| compound | symmetry | case | theory | remark | result |
|---|---|---|---|---|---|
| HfO2 | P2_1/c, No. 14 | Nb_Hf center | ML-hybrid DFT (HSE06) | further charges may be stable | charge-state transition level (−/0) under the CBM 1.38 eV |
| W2P5CuC2 | P4/mbm | - | ML-DFT (r2SCAN) | probably metallic, and in good metals electrons carry most of the heat | lower limit of lattice thermal conductivity 1.33 W/mK |
| La8Mo4PSe3 | R-3m | - | ML-r²SCAN+rVV10 | - | figure of merit ρ_0λ 38.8 ×10⁻¹⁶ Ω m² |
| NiRh2Ga3 | P4/mmm, No. 123 | - | ML-DFT (r2SCAN) | - | figure of merit ρλ along the optimal transport axis 11.1 ×10⁻¹⁶ Ω m² |
| interface of InxGa1−xAs (x = 0.875) with Si0.6875Ge0.1875Sn0.125, coherently strained to (001)-oriented In0.25Al0.75As | - | - | ML-HSE06+SOC | - | predicted E_g(Si0.6875Ge0.1875Sn0.125) 0.628 eV |
| SnBa2Te2S2 | P2_1/m, No. 11 | - | ML-r²SCAN+rVV10 | - | 12 component of the elastic stiffness tensor in Voigt notation 18 GPa |
| Pb3SnNi2Ti3 | P-3m1, No. 164 | - | ML-DFT (r2SCAN) | - | reflectance at the dip 48.4 % |
| Nb6MnIn | Pm-3 | - | ML-DFT (r2SCAN) | - | reflectance at the dip 56.6 % |
| Nb8InB8Ru7 | Amm2, No. 38 | - | ML-DFT (r2SCAN) | - | figure of merit ρλ along the optimal transport axis 13.1 ×10⁻¹⁶ Ω m² |
| Li7N2Br | I4/mcm, No. 140 | - | ML-DFT (r2SCAN) | - | crystal density 2.10 g/cm³ |
| C10H15N9Mg | P-1, No. 2 | - | ML-r²SCAN+rVV10 shifted to the HSE06 gap | - | ideal PCE at 0.5 μm absorber thickness (direct transitions only) 0.0 % |
| PdCoYSi2 | I-4m2, No. 119 | - | ML-DFT (r2SCAN) | - | 12 component of the elastic stiffness tensor in Voigt notation 79 GPa |